These calculated values have been blurred a little, so none is exact.

Result for a GaGeTe/In2Se3-oct heterobilayer (remark: unreliable, as it has next to no gap), approximate r2SCAN+rVV10 with HSE06 band edges level, band offset CBM(GaGeTe) − CBM(In2Se3-oct): 1.35 eV.
For a cubic AgCl(110)/orthorhombic CaSO4(001) junction, the approximate r2SCAN+rVV10 with HSE06 band edges band offset CBM(AgCl) − CBM(CaSO4) is -4.03 eV.
The approximate HSE06 functional places the barrier to migration along the (0 0 1) plane for interstitial B (B_{i}) diffusion in AlN (P6_3mc, wurtzite, 3+ charge state) at about 1.11 eV.
In the case of the ScAg/GaN(10-10) interface (remark: this method failed its lab check), the ΦBn from approximate r2SCAN with HSE06 band edges is about 0.2 eV.
The approximate r2SCAN value of the grain boundary segregation energy per defect for a (10-13) GB in Ru with S substituting for Ru at the site of large Voronoi volume is about -0.88 eV.
Density functional theory with approximate r2SCAN puts the interfacial segregation energy (Ge bulk reference) for the GaAs/Ge(001) heterojunction with Zn replacing an interfacial Ge atom (1.55 x 10^14 cm^-2) at -0.6 eV.
What does approximate r2SCAN give for the complex binding energy (V_{C}[−] + V_{C}[−] → (V_{C}–V_{C})[2−], positive = bound) of a vacancy of C next to a vacancy of C in C (Fd-3m)? 2.6 eV.
According to approximate r2SCAN+rVV10 with HSE06 band edges, the band offset VBM(ScNbO4) − VBM(AgTaF6) for a monoclinic ScNbO4(010)/tetragonal AgTaF6(001) junction equals about 1.2 eV.
For a system consisting of Tl in Ni at 500 K, the approximate r2SCAN minimum segregation energy is -1.14 eV.
Method: approximate HSE06; property: complex binding energy (neutral defects, positive = bound); structure: C on O's site next to Ti on Hf's site in HfZrO4 (Pc, an ordered alloy); value: about 1.22 eV.
